Machine-learning estimates, not calculations

- In(110)/BaTiF$_{6}$(10$\bar{1}$0): ML-estimated r2SCAN+rVV10 (remark: this method failed a lab check: work of separation) work of separation 0.23 J/m²
- Cu$_{3}$Au(111) on C-terminated WC(0001): ML-estimated r2SCAN+rVV10 (remark: this method has passed no lab check, and failed one on pairs that react) work of separation 3.79 J/m²